# A fitted model's guesses for materials that may not exist

ML-r2SCAN+U and HSE06 predicts that HgV2O5 (Cmcm) has a static permittivity of 10.
ML-r2SCAN and r2SCAN+rVV10 gives Bi4SnS7 (P-3m1, no. 164) a static permittivity of 92.
ML-r²SCAN predicts that Cu2ZnTeSe2O2 (P-1, no. 2) has a static permittivity of 16.
ML-r²SCAN predicts that BaScAlPdO5 (P2, no. 3) has a static permittivity of 16.
ML-r2SCAN and r2SCAN+rVV10 gives C9H6N2O3 (P21/c, no. 14) a static permittivity of 4.5.
ML-HSEsol gives PaFe4P12 (Im-3) a static permittivity of 33.
ML-r²SCAN gives ErTaO4 (C2/c, no. 15) a static permittivity of 18.
ML-r2SCAN and r2SCAN+rVV10 predicts that LiNpSe2 (R-3m, no. 166) has a static permittivity of 21.